Output of a DFT surrogate.

compound & symmetry & theory & result \\
\hline
ZrAgZn$_2$ & Fm$\bar{3}$m, no. 225 & ML-r²SCAN & states at the Fermi level 0.349 per eV per atom \\
BiOF(001)/AlInP$_2$(112) [zincblende (110)] heterointerface & - & ML-r²SCAN+rVV10 with HSE06 band edges & conduction offset (film less substrate) -0.98 eV \\